Source of all values: a machine-learned model estimating the named method's output, not calculations or measurements. Some random noise has been added.

With exchange and correlation described by ML-hybrid DFT (HSE06), the binding energy (positive if they attract) (between neutral defects) for Ni on Si's site next to interstitial Ta in diamond cubic Si (Fd-3m) is 2.5 eV.
For a system consisting of substitutional Br complexed with substitutional Sb in diamond-cubic germanium (Fd-3m, No. 227), the ML-hybrid DFT (HSE06) E_b (positive means attraction) for neutral pair from neutral constituents is 1.5 eV.
If you need the binding energy (positive if they attract) (between neutral defects) for the Cu<sub>Ge</sub>–Cu<sub>i</sub> center in zinc-blende Si<sub>0.5</sub>Ge<sub>0.5</sub> (long-range-ordered alloy), ML-hybrid DFT (HSE06) gives 1.6 eV.
Modelling interstitial Na next to interstitial Ta in diamond-cubic Ge (Fd-3m) with ML-hybrid DFT (HSE06), one finds that the binding energy (neutral defects, positive if bound) is 1.0 eV.
Question: For a substitutional chromium dopant complexed with a substitutional zirconium dopant (CrGe–ZrGe) in diamond-cubic Ge (Fd-3m, No. 227), what is the pairing energy (positive = bound) for neutral defects in ML-hybrid DFT (HSE06)? Answer: 1.4 eV.
The ML-hybrid DFT (HSE06) value of the total binding energy for a vacancy with one Be and one Se on neighbouring lattice sites in diamond-cubic Ge (Fd-3m) (remark: all defects neutral) is 3.68 eV.
The ML-hybrid DFT (HSE06) prediction for the binding energy (positive if they attract) (between neutral defects) of Nb on Si's site next to Zn on Si's site in diamond cubic Si (Fd-3m) is 1.79 eV.
The ML-hybrid DFT (HSE06) value of the association energy (> 0 is attractive) for neutral pair from neutral constituents for a platinum–lithium defect pair (Ptᵢ–Li_Ge) in zinc-blende SiGe (an ordered alloy) is about 4.3 eV.
Entry for an interstitial C atom adjacent to Br on a lattice site in Si: ML-hybrid DFT (HSE06) association energy (> 0 is attractive) for neutral pair from neutral constituents = 1.9 eV.
For the C2Zn2V cluster in Si, the total binding energy (neutral cluster relative to all its separate neutral parts, positive if bound) at the ML-hybrid DFT (HSE06) level of theory is 4.0 eV.
For the Zn-C pair (Zn_Ge–C_Ge) in germanium, the pair binding energy (neutral pair from neutral constituents, positive = bound) at the ML-hybrid DFT (HSE06) level of theory is about 0.82 eV.
Note on Si on Ge's site next to interstitial Na in diamond-cubic Ge (Fd-3m): binding energy of the complex for neutral defects (energy released on pairing) with ML-hybrid DFT (HSE06) is -0.18 eV.
ML-hybrid DFT (HSE06) predicts the interstitial trapping energy for diamond-cubic Ge (Fd-3m) containing the H_i defect attached to a vacant site bordered by three Be in substitutional positions (remark: all defects neutral) to be 2.37 eV.
With the ML-hybrid DFT (HSE06) functional, the pair binding energy for neutral pair from neutral constituents (isolated defects minus complex) for the C_Si–Cr_Ge complex in zinc-blende SiGe (ordered alloy structure) works out to 1.2 eV.
System: aluminum at an interstitial site attached to a vacant site bordered by two Sn in substitutional positions in diamond cubic silicon (Fd-3m); functional: ML-hybrid DFT (HSE06); incremental binding energy (separate cluster and interstitial minus the combined complex, all neutral): 4.26 eV.
If you need the neutral-interstitial binding energy for a single fluorine interstitial trapped by a complex of one vacancy and two B on adjoining lattice sites in Si-I, ML-hybrid DFT (HSE06) gives 3.2 eV.
